These calculated values have been blurred a little, so none is exact.

Estimated valence offset (film less substrate) for TiO2(112) (I4_1/amd) on top of pyrochlore La2Sn2O7(100) (approximate r2SCAN+rVV10 with HSE06 band edges): about 1.24 eV.
Question: For cubic Ar(100) on top of tetragonal Ca2ZnN2(001), what is the valence offset (film less substrate) in approximate r2SCAN+rVV10 with HSE06 band edges? Answer: about -8.61 eV.
Applied to P-3m1 Ge2Sb2Te5(0001) on P63/m Sr3GaN3(0001), approximate r2SCAN+rVV10 with HSE06 band edges gives the valence offset (film less substrate) as 0.6 eV.
Next is trigonal Te(10-10) on top of orthorhombic Rh2O3(010), where approximate r2SCAN+rVV10 with HSE06 band edges puts the valence offset (film less substrate) at about 1.21 eV.
Evaluating the valence offset (film less substrate) for monoclinic Ga4GeO8(001) on top of tetragonal AlInAs2(100) [zincblende (110)] with approximate r2SCAN+rVV10 with HSE06 band edges gives -2.9 eV.
When antifluorite Na2O(111) on top of hexagonal MgTe(10-10) is treated with approximate r2SCAN+rVV10 with HSE06 band edges, the valence offset (film less substrate) is about 0.81 eV.
